{"formula": "cubic ScS (100) on top of orthorhombic antiperovskite Ba3GeO (010)", "xc": "ML-r2SCAN+rVV10 with HSE06 band edges", "remark": "this method failed a lab check", "n-type SBH [eV]": 0.41}
{"formula": "Pd5Ni7", "sg": "C2/m", "xc": "ML-r²SCAN", "plasma energy ħω_p [eV]": 5.33}
{"formula": "Sc2S3O9", "sg": "P-1", "xc": "ML-r²SCAN", "m_e* [m_0]": 3.7}
{"formula": "AgK2Sb", "sg": "Cmcm", "xc": "ML-G0W0 with spin-orbit coupling", "predicted band gap [eV]": 1.99}
{"formula": "Mo4CoFe4Al10TiTb2", "sg": "R3m", "xc": "ML-r2SCAN, quasi-harmonic to first order", "average linear CTE at room temperature (r2SCAN) [ppm/°C]": 8.8}
{"formula": "Fe3AgS5(001)", "sg": "P21", "xc": "ML-r2SCAN+D4", "ionization potential (IP) [eV]": 6.02}
{"formula": "PtLa2Ge3", "sg": "P6/mmm", "xc": "ML-r²SCAN", "G [GPa]": 54}
{"formula": "OsNa3O5", "sg": "P3121", "xc": "ML-r2SCAN+rVV10, quasi-harmonic to first order", "average linear CTE at room temperature (r2SCAN) [ppm/°C]": 21.3}
{"formula": "Hf2Na6O7(110)", "sg": "C2/c", "case": "from the bulk band edges", "xc": "ML-HSE06", "ionization potential (IP) [eV]": 5.04}
{"formula": "trigonal potassium hexafluorogermanate", "case": "O atom occupying a F lattice site (O(F))", "xc": "ML-HSE06", "remark": "further charges may be stable", "(−/0) acceptor level above the valence band [eV]": 4.79}
{"formula": "ordered BeSnAs1.5P0.5", "sg": "C2", "case": "C atom occupying an As lattice site (C(As))", "xc": "ML-DD-RSH-CAM", "remark": "further charges may be stable", "(−/0) acceptor level above the valence band [eV]": 0.01}
{"formula": "cubic HfN (100)/orthorhombic Si2CN4 (100) interface", "xc": "ML-r2SCAN+rVV10", "remark": "this method failed a lab check", "work per unit area to separate the interface into two free surfaces [J/m^2]": 1.90}